Machine-learning estimates, not calculations

According to estimated HSE06, a B_Si substitution paired with fluorine substituting for carbon in 4H-SiC (remark: shallow levels aren't counted) has a +1/0 thermodynamic level (from VBM) of 1.9 eV.

According to estimated HSE06, As on O's site next to Ge on Si's site in hafnon (HfSiO4) has a pair binding energy at total charge -3 of -0.06 eV.

According to ML-estimated HSE06, the S_O-Li_i complex in HfZrO4 (Pc) (an ordered alloy) (remark: shallow levels aren't counted) has a +3/+1 ionization level above the VBM of 1.96 eV.

At the ML-predicted r2SCAN level, Cr atom at an interstitial site in charge state +1 in Al2O3 (C2/m) (θ-phase) shows a rate-limiting migration barrier of 0.43 eV.

At the estimated HSE06 level, the Ag_Ga-Mg_Zn pair in InGaZnO4 (P2/m) (an ordered alloy) shows a binding energy (attraction positive) for Ag_Ga(-1) + Mg_Zn(0) → Ag_Ga–Mg_Zn(-1) of 0.08 eV.

According to ML-predicted HSE06, the Sn_Ge-Mn_i pair in Ge-I has a neutral complex dissociation energy of 0.07 eV.

According to surrogate r2SCAN, the N interstitial [-3] in monoclinic HfO2 has a kinetic barrier to long-range diffusion of 2.29 eV.

At the ML-predicted HSE06 level, interstitial I atoms [+1] in α-quartz SiO2 shows a migration barrier of 0.52 eV.

According to surrogate HSE06, C in place of one Ga atom paired with an extra, interstitial Cr atom in wurtzite GaN (P63mc) (remark: shallow levels aren't counted) has a E(+3/+2) − E_VBM of 1.26 eV.

According to ML-predicted HSE06, C substituting for As paired with Cl on the As sublattice at nearest-neighbour distance in zinc-blende GaAs has a binding energy (positive if they attract) (C_As(-1) + Cl_As(+1) → C_As–Cl_As(0)) of 0.4 eV.

According to ML-estimated HSE06, the I_N-Be_i complex in wurtzite AlN (P63mc) has a fixed-charge binding energy for I_N(+2) + Be_i(+2) → I_N–Be_i(+4) of -1.6 eV.

At the ML-predicted HSE06 level, Y at a site normally held by Zr and the Li-on-Zr substitution on neighbouring sites in monoclinic ZrO2 shows a binding energy (Fermi level at mid-gap) of -0.39 eV.

According to ML-r2SCAN, the +1 state of substitutional Hf on the Si sublattice diffusing with a Si vacancy in Si (diamond-cubic) has a diffusion barrier of 2.35 eV.

At the surrogate r2SCAN level, the 0 state of the Ru interstitial in ZnSe (F-43m) (zinc-blende) shows a migration barrier of 0.84 eV.

According to surrogate r2SCAN, Li(Ga) diffusing via V(Ga) carrying total charge -5 in Ga2O3 (β-phase) has a migration energy of 1.58 eV.

According to ML-HSE06, substitutional Ca on the In sublattice next to interstitial F in bixbyite In2O3 has a Fermi-level-dependent binding energy at mid-gap of 0.24 eV.

According to surrogate HSE06, B on Be's site next to interstitial K in wurtzite BeO (remark: shallow levels aren't counted) has a ε(+2/0) − E_V of 6.18 eV.

According to surrogate HSE06, the F monovacancy as a nearest neighbour of an interstitial N atom in fluorite CaF2 (remark: shallow levels aren't counted) has a E(0/-1) − E_VBM of 8.57 eV.

According to surrogate HSE06, a C atom occupying an O site next to a Fe interstitial in rutile TiO2 (P42/mnm) has a binding energy associated with C_O(-2) + Fe_i(+1) → C_O–Fe_i(-1) of 0.55 eV.

At the ML-predicted HSE06 level, the Cd_Zn-H_i complex in wurtzite ZnO shows a pair binding energy at total charge +1 of 0.23 eV.

At the ML-estimated r2SCAN level, the Br interstitial in the -1 charge state in YOF (R-3m) (rhombohedral) shows a kinetic barrier to long-range diffusion of 1.26 eV.

At the ML-estimated HSE06 level, a vacancy on the Y site next to a Cu_i interstitial in cubic Y2O3 shows a binding energy for all-neutral constituents of 6.9 eV.

According to ML-estimated HSE06, the Re-on-Si substitution paired with the Mg_Si substitutional defect at nearest-neighbour distance in Si2N2O (Cmc21) (remark: shallow levels aren't counted) has a transition level above valence band (-2/-3) of 6.07 eV.

At the ML-predicted HSE06 level, a Mn_Ti substitution next to Y on the Sr site in tetragonal SrTiO3 shows an energy released by the reaction Mn_Ti(+1) + Y_Sr(+1) → Mn_Ti–Y_Sr(+2) of -0.04 eV.